## NbS₃ (P2₁/c), S-site C, in the growth environment that most promotes this defect
ML-r2SCAN+rVV10 with HSE06 band edges results
remark: further charges may be stable
formation energy ΔE_f with the Fermi level at the center of the bandgap: 2.16 eV

## La₈O₂₇Rb₃Ta₃Y₄ (P2), Y-site Sm, in the growth environment that most promotes this defect
ML-r2SCAN with HSE06 band edges results
remark: further charges may be stable
formation energy ΔE_f with the Fermi level at the center of the bandgap: -0.03 eV

## CdZn4Te4Se (Imm2), interstitial H, in the growth that favours it most
ML-r2SCAN+rVV10 with HSE06 band edges results
remark: further charges may be stable
formation energy ΔE_f with the Fermi level at the center of the bandgap: 2.09 eV

## Ga₂S₃ (Imm2), S-site F, in the growth environment that most promotes this defect
ML-r2SCAN with HSE06 band edges results
remark: further charges may be stable
formation energy ΔE_f with the Fermi level at the center of the bandgap: 0.83 eV

## Ga₂HgTe₄ (I4̄2m), Ga-site Mg
an ML model of the study of a defect (r2SCAN+rVV10, against HSE06's band edges) results
remark: further charges may be stable
defect formation energy at mid-gap under the most favorable growth conditions: 0.31 eV

## AgAl₃As₂Te₂ (P4̄m2), antisite Te on the As sublattice, in the growth environment that most promotes this defect
ML-r2SCAN+rVV10 with HSE06 band edges results
remark: further charges may be stable
formation energy ΔE_f with the Fermi level at the center of the bandgap: 0.78 eV

## HfS₃Sn (Pnma), H interstitial defect, in the growth environment that most promotes this defect
ML-r2SCAN+rVV10 with HSE06 band edges results
remark: further charges may be stable
formation energy ΔE_f with the Fermi level at the center of the bandgap: 1.23 eV

## Zn2As2O7 (C2/c), Fe on Zn's site, in the growth that favours it most
ML-r2SCAN with HSE06 band edges results
remark: further charges may be stable
formation energy ΔE_f with the Fermi level at the center of the bandgap: -0.17 eV

## I₃MgRb (P6₃/mmc), F interstitial defect, in the growth environment that most promotes this defect
ML-r2SCAN with HSE06 band edges results
remark: further charges may be stable
formation energy ΔE_f with the Fermi level at the center of the bandgap: 1.30 eV

## O₁₂Sr₃Te₂Zn₃ (Ia3̄d), H interstitial defect, in the growth environment that most promotes this defect
ML-r2SCAN with HSE06 band edges results
remark: further charges may be stable
formation energy ΔE_f with the Fermi level at the center of the bandgap: 0.16 eV

## ScTaO4 (P2/c), O vacancy, in the growth that favours it most
ML-r2SCAN with HSE06 band edges results
remark: further charges may be stable
formation energy ΔE_f with the Fermi level at the center of the bandgap: 0.03 eV

## Cd₂Mg₂Se₃Te (C2), antisite Te on the Se sublattice, in the growth environment that most promotes this defect
ML-r2SCAN+rVV10 with HSE06 band edges results
remark: further charges may be stable
formation energy ΔE_f with the Fermi level at the center of the bandgap: 0.04 eV

## Sr2Al2O5 (Ima2), Sr vacancy, in the growth that favours it most
ML-r2SCAN with HSE06 band edges results
remark: further charges may be stable
formation energy ΔE_f with the Fermi level at the center of the bandgap: 0.59 eV

## Er₃InS₆ (Pnnm), antisite In on the S sublattice, in the growth environment that most promotes this defect
ML-r2SCAN+rVV10 with HSE06 band edges results
remark: further charges may be stable
formation energy ΔE_f with the Fermi level at the center of the bandgap: 1.83 eV

## Cu₂GaInO₄ (P3̄m1), Ga-site Cr, in the growth environment that most promotes this defect
ML-r2SCAN with HSE06 band edges results
remark: further charges may be stable
formation energy ΔE_f with the Fermi level at the center of the bandgap: 0.28 eV

## Bi₃InO₆ (R3̄), native O interstitial, in the growth environment that most promotes this defect
ML-r2SCAN with HSE06 band edges results
remark: further charges may be stable
formation energy ΔE_f with the Fermi level at the center of the bandgap: 0.31 eV